Rough figures, taken from calculations and perturbed at random

{"formula": "Si3N4", "case": "Zn(i) [+2], β-phase", "xc": "approximate r2SCAN", "remark": "The lowest form's or the saddle's largest moves, in the smaller cell and then in HSE06, add up to over 0.8 Å, so HSE06's value is less sure", "activation energy for migration (along [0 0 1]) [eV]": 0.3}
{"formula": "La2O3", "case": "interstitially diffusing Au in the +1 charge state, hexagonal", "xc": "approximate r2SCAN", "migration barrier (within the (0 0 1) plane) [eV]": 0.65}
{"formula": "bulk 2H-WS2", "case": "+1 state of Cl on interstitial sites", "xc": "approximate r2SCAN", "migration barrier (within the (0 0 1) plane) [eV]": 0.16}
{"formula": "ZnO", "sg": "P63mc", "case": "interstitial Pt diffusion, wurtzite, charge 0", "xc": "approximate r2SCAN", "activation energy for migration (within the (0 0 1) plane) [eV]": 1.29}
{"formula": "GeO2", "sg": "P42/mnm", "case": "Sb interstitial carrying total charge +5, rutile", "xc": "approximate HSE06", "activation energy for migration (along [0 1 0]) [eV]": 2.16}
{"formula": "GaP", "sg": "F-43m", "case": "Zn migration by the interstitial mechanism, zinc-blende, charge 0", "xc": "approximate r2SCAN", "diffusion barrier (in all three dimensions) [eV]": 1.19}
{"formula": "Si", "sg": "Fd-3m", "case": "mobile interstitial Ta in charge state 0, diamond-cubic, unpaired electrons: 1", "xc": "approximate HSE06", "remark": "If the spin changes on the way, to 3 unpaired electrons, the barrier in r2SCAN could be as low as 2.43 eV; If the spin changes on the way, to 3 unpaired electrons, the barrier in HSE06 could be as low as 2.36 eV", "migration barrier (in all three dimensions) [eV]": 2.5}
{"formula": "cubic BN", "case": "Be(i) [+2]", "xc": "approximate r2SCAN", "migration barrier (in all three dimensions) [eV]": 2.19}
{"formula": "MoS2", "case": "Hf atom at an interstitial site in the 0 charge state, bulk 2H", "xc": "approximate r2SCAN", "remark": "In r2SCAN a form with the displaced host atom further from the guest, or the host further rearranged, lies up to 0.3 eV below the lowest compact form; If the spin changes on the way, to 2 unpaired electrons, the barrier in r2SCAN could be as low as 1.14 eV", "migration energy (within the (0 0 1) plane) [eV]": 1.33}
{"formula": "diamond", "case": "Ti in interstitial configuration with charge 0", "xc": "approximate HSE06", "kinetic barrier to long-range diffusion (in all three dimensions) [eV]": 1}
{"formula": "Y2O3", "case": "-2 state of vacancy-mediated Ti_Y (V_Y partner), bixbyite", "xc": "approximate r2SCAN", "migration energy (in all three dimensions) [eV]": 2.55}
{"formula": "TiO2", "sg": "P42/mnm", "case": "Ge in interstitial configuration [+4], rutile", "xc": "approximate r2SCAN", "remark": "The test that the top is a first-order saddle didn't settle", "energy barrier for diffusion (excluding formation) (along [0 0 1]) [eV]": 0.7}
{"formula": "YF3", "sg": "Pnma", "case": "O migration by the interstitial mechanism, orthorhombic, charge -2", "xc": "approximate r2SCAN", "migration barrier (within the (1 0 0) plane) [eV]": 0.84}
{"formula": "ZnTe", "sg": "F-43m", "case": "interstitial Al [+1], zinc-blende", "xc": "approximate HSE06", "migration barrier (in all three dimensions) [eV]": 1.49}
{"formula": "wurtzite BeO", "case": "W in interstitial configuration [+2], unpaired electrons: 2", "xc": "approximate HSE06", "migration barrier (within the (0 0 1) plane) [eV]": 1.17}
{"formula": "Ga2O3", "sg": "C2/m", "case": "Na interstitial, q = +1, β-phase", "xc": "approximate r2SCAN", "long-range migration barrier (along [0 1 0]) [eV]": 0.07}
{"formula": "ZrO2", "case": "Cu_int^+2, monoclinic, unpaired electrons: 1", "xc": "approximate r2SCAN", "diffusion barrier (in all three dimensions) [eV]": 3.11}
{"formula": "HfSiO4", "sg": "I41/amd", "case": "O-site S with an adjacent O vacancy in charge state 0, zircon-type", "xc": "approximate r2SCAN", "remark": "At the highest saddle the closed shell isn't the lowest electronic state", "rate-limiting migration barrier (in all three dimensions) [eV]": 4.12}
{"formula": "GaAs", "sg": "F-43m", "case": "La in interstitial configuration in charge state +3, zinc-blende", "xc": "approximate r2SCAN", "migration enthalpy (in all three dimensions) [eV]": 1.49}
{"formula": "Al2O3", "sg": "R-3c", "case": "Cl migration by the vacancy mechanism, corundum, on O's site, paired with a vacancy of O, charge +3", "xc": "approximate r2SCAN", "migration barrier (in all three dimensions) [eV]": 2.12}
{"formula": "bulk 2H-WSe2", "case": "B on interstitial sites [+1]", "xc": "approximate HSE06", "rate-limiting migration barrier (within the (0 0 1) plane) [eV]": 0.96}
{"formula": "wurtzite AlN", "case": "Zn interstitial in the +2 charge state", "xc": "approximate HSE06", "migration barrier (within the (0 0 1) plane) [eV]": 0.51}
{"formula": "BAs", "sg": "F-43m", "case": "+1 state of interstitially diffusing K, zinc-blende", "xc": "approximate r2SCAN", "energy barrier for diffusion (excluding formation) (in all three dimensions) [eV]": 0.75}
{"formula": "LiTaO3", "sg": "R3c", "case": "interstitial C atom carrying total charge +4, rhombohedral", "xc": "approximate HSE06", "remark": "In r2SCAN a form with the displaced host atom further from the guest, or the host further rearranged, lies up to 0.2 eV below the lowest compact form", "migration enthalpy (in all three dimensions) [eV]": 1.54}
{"formula": "rock-salt TaC", "case": "In_Ta bound to a nearest-neighbour Ta vacancy", "xc": "approximate r2SCAN", "migration enthalpy (in all three dimensions) [eV]": 5.48}
{"formula": "GaN", "sg": "P63mc", "case": "+1 state of Li atom at an interstitial site, wurtzite", "xc": "approximate r2SCAN", "migration barrier (along [0 0 1]) [eV]": 1.02}
{"formula": "SiC", "case": "vacancy-mediated N_C (V_C partner) carrying total charge -1, 4H", "xc": "approximate HSE06", "rate-limiting migration barrier (within the (0 0 1) plane) [eV]": 3.74}
{"formula": "MgO", "sg": "Fm-3m", "case": "interstitial Br with charge +1, rock-salt", "xc": "approximate r2SCAN", "remark": "The lowest form's or the saddle's largest moves, in the smaller cell and then in HSE06, add up to over 0.8 Å, so HSE06's value is less sure", "long-range migration barrier (in all three dimensions) [eV]": 2.58}
{"formula": "ZrSiO4", "case": "interstitially diffusing Ga, q = +1, zircon-type", "xc": "approximate r2SCAN", "migration energy (along [0 0 1]) [eV]": 0.33}
{"formula": "WC-type TaN", "case": "mobile interstitial B", "xc": "approximate r2SCAN", "migration barrier (within the (0 0 1) plane) [eV]": 0.44}
{"formula": "ZnSe", "case": "interstitial Co atom carrying total charge +1, zinc-blende, unpaired electrons: 2", "xc": "approximate r2SCAN", "hopping barrier for long-range diffusion (in all three dimensions) [eV]": 0.29}
{"formula": "InGaZnO4", "sg": "P2/m", "case": "+1 state of Li atom at an interstitial site, ordered crystalline", "xc": "approximate r2SCAN", "rate-limiting migration barrier (along [0 1 0]) [eV]": 0.24}